Output of a DFT surrogate for real and hypothetical materials:

An O interstitial in barium germanate in I4$_{1}$/a (in the growth that favours it most) was studied in ML-r2SCAN with HSE06 band edges (remark: further charges may be stable), where its formation energy for E$_{F}$ in the middle of the band gap equals 2.24 eV. A Lu interstitial in LuBiCl$_{6}$ in R$\bar{3}$ (in the growth that favours it most) was studied in ML-r2SCAN+rVV10 with HSE06 band edges (remark: further charges may be stable), where its formation energy for E$_{F}$ in the middle of the band gap equals 1.10 eV. O-site C in GaAl$_{3}$O$_{6}$ in P$\bar{1}$ (in the growth that favours it most) was studied in ML-r2SCAN with HSE06 band edges (remark: further charges may be stable), where its formation energy for E$_{F}$ in the middle of the band gap equals 5.02 eV. S-site Cl in strontium trisulfide in P$\bar{4}$2$_{1}$m (in the growth that favours it most) was studied in ML-r2SCAN with HSE06 band edges (remark: further charges may be stable), where its formation energy for E$_{F}$ in the middle of the band gap equals 1.13 eV. A Cd interstitial in CdZnTe$_{2}$ in Pmn2$_{1}$ (in the growth that favours it most) was studied in ML-r2SCAN+rVV10 with HSE06 band edges (remark: further charges may be stable), where its formation energy for E$_{F}$ in the middle of the band gap equals 1.77 eV. Within an ML model of the study of a defect (r2SCAN+rVV10, against HSE06's band edges, with one trapped carrier's self-interaction removed), Ge on P's site in ZnP2I in P21/c (remark: further charges may be stable) is found to have a ΔE$_{f}$ of the defect at midgap under optimal growth conditions for its formation of 0.65 eV. Sb-site Sn in Cs$_{2}$AgSbTe$_{4}$ in Fddd (in the growth that favours it most) was studied in ML-r2SCAN with HSE06 band edges (remark: further charges may be stable), where its formation energy for E$_{F}$ in the middle of the band gap equals 0.27 eV. An interstitial H atom in silver indium tungstate in P2/c (in the growth that favours it most) was studied in ML-r2SCAN with HSE06 band edges (remark: further charges may be stable), where its formation energy for E$_{F}$ in the middle of the band gap equals 0.87 eV. Ag on Sn's site in MgSnP2 in P41212 was studied in an ML model of the study of a defect (r2SCAN, against HSE06's band edges) (remark: further charges may be stable), where its ΔE$_{f}$ of the defect at midgap under optimal growth conditions for its formation equals 2.66 eV. Within ML-r2SCAN with HSE06 band edges, interstitial H in AgGeSiP3 in Cm (in the growth that favours it most) (remark: further charges may be stable) is found to have a formation energy for E$_{F}$ in the middle of the band gap of 1.49 eV. Ba-site La in Ba$_{2}$Sc$_{2}$(Bi$_{2}$O$_{5}$)(BiO$_{3}$)$_{2}$ in C2/c (in the growth that favours it most) was studied in ML-r2SCAN with HSE06 band edges (remark: further charges may be stable), where its formation energy for E$_{F}$ in the middle of the band gap equals -0.30 eV. Cd-site Li in Cu$_{2}$CdGeTe$_{2}$Se$_{2}$ in Fmm2 (in the growth that favours it most) was studied in ML-r2SCAN+rVV10 with HSE06 band edges (remark: further charges may be stable), where its formation energy for E$_{F}$ in the middle of the band gap equals 0.12 eV.